Approximate values from a learned model for materials that may not exist:

Fe2Ru3Sn (P4/mmm)
functional: ML-DFT-r2SCAN
charge-current spin polarization P_j: 38 %

V12Pt3Ga (Pmmm)
functional: ML-DFT-r2SCAN
charge-current spin polarization P_j: -12 %

Sn3Pt4Ir (C2/m)
functional: ML-DFT-r2SCAN
charge-current spin polarization P_j: 16 %

MnPd9Ti2 (P4/mmm)
functional: ML-DFT-r2SCAN
charge-current spin polarization P_j: 7 %

Y2Cr2Co15 (Fmmm)
functional: ML-DFT-r2SCAN
charge-current spin polarization P_j: 53 %

Al12CuNi12Au3 (Immm)
functional: ML-DFT-r2SCAN
charge-current spin polarization P_j: 25 %

Cu2Ni3S4 (P321)
functional: ML-r2SCAN+rVV10
charge-current spin polarization P_j: 33 %

Mo3Fe8Pt (P3m1)
functional: ML-DFT-r2SCAN
charge-current spin polarization P_j: 5 %

VCrCu4Au2 (Fmmm)
functional: ML-DFT-r2SCAN
charge-current spin polarization P_j: 4 %

Cr2Mn2Ni2PGa (P-4m2)
functional: ML-DFT-r2SCAN
charge-current spin polarization P_j: 47 %

Co3Ru2Si (P4/mmm)
functional: ML-DFT-r2SCAN
charge-current spin polarization P_j: 16 %

Cu3O5F (P2/m)
functional: ML-r2SCAN+U
charge-current spin polarization P_j: 14 %

Ba2Cr6PdPt (Fm-3m)
functional: ML-DFT-r2SCAN
charge-current spin polarization P_j: 14 %

MoMnIrGa (F-43m)
functional: ML-DFT-r2SCAN
charge-current spin polarization P_j: 44 %

Mn4Ni15Al (P4/mmm)
functional: ML-DFT-r2SCAN
charge-current spin polarization P_j: 52 %

Ce5Sn3 (P63/mcm)
functional: ML-DFT-r2SCAN
charge-current spin polarization P_j: 32 %

Sm2Bi15V2 (Pm-3m)
functional: ML-DFT-r2SCAN
remark: 4f moments left out
charge-current spin polarization P_j: -14 %

Mg2NiSc9 (P4/mmm)
functional: ML-DFT-r2SCAN
charge-current spin polarization P_j: 0 %

Zn2Ni3Bi3SO (R-3m)
functional: ML-DFT-r2SCAN
charge-current spin polarization P_j: 11 %

MgRe2Rh3 (P4/mmm)
functional: ML-DFT-r2SCAN
charge-current spin polarization P_j: 2 %

V2In2GaMoW (P4/mmm)
functional: ML-DFT-r2SCAN
charge-current spin polarization P_j: -4 %

Sc6MgRu2 (Immm)
functional: ML-DFT-r2SCAN
charge-current spin polarization P_j: -2 %

WPt4Cu (C2/m)
functional: ML-DFT-r2SCAN
charge-current spin polarization P_j: 6 %

La3Co7Be2 (R-3m)
functional: ML-DFT-r2SCAN
charge-current spin polarization P_j: 24 %